Rough figures, taken from calculations and perturbed at random.

For the shift of the electron barrier for As_Si in the film at the a-Ti0.50Si0.50/Si interface (sample 14, site 11, neighbors: 8 Ti, 1 Si), the approximate HSE06 + spin-orbit coupling value is -0.06 eV.
This section concerns S substituting for As at the In0.5Al0.5As/In0.5Ga0.5As(001) heterointerface (1.44·10¹⁴ at./cm²), whose energy relative to the main interface site (in place of As, in the seventh atomic layer of In0.5Ga0.5As) in approximate r²SCAN is -0.1 eV.
For the shift of the electron barrier of Si-site C at the junction of amorphous Ti0.50(Si,Ge)0.50 with Si0.5Ge0.5 (sample no. 17, layer 2, site no. 1, local environment: 2 Ge, 2 Si), approximate r2SCAN (VASP, relaxed) yields 0.1 eV.
Using approximate r2SCAN+rVV10 with HSE06 band edges, we find that the electron barrier from the lower sheet into the upper for the MgBr2/PtTe2 vdW heterojunction is 1.70 eV.
Density functional theory with approximate HSE puts the migration barrier (in all three dimensions) for Be migration by the vacancy mechanism in Sc2O3 (Ia-3, bixbyite, on Sc's site, paired with a vacancy of Sc, charge -4) (remark: The guest and the vacancy have formal charges of one sign, so they may repel, and be kept together only by the definition) at about 2.20 eV.
Question: For v_Ru-mediated Ge_Ru diffusion in hcp Ru, what is the top of the highest hop in which the guest moves in approximate r²SCAN? Answer: 0.7 eV.
With exchange and correlation described by approximate r²SCAN, the metastable transition level above valence band (+1/0) for a complex of Sr substituting for Hf and Sr substituting for Hf in polar orthorhombic HfO2 (Pca21) is -0.7 eV.
When cubic CoSi(111)/cubic ScPt(111) is treated with approximate r2SCAN+rVV10, the work of separation is 3.2 J/m².
With exchange and correlation described by approximate r2SCAN with HSE06 band edges, the electron barrier for LaNi5 on AlGaN2(000-1) (remark: this method failed its lab check) is 2.51 eV.
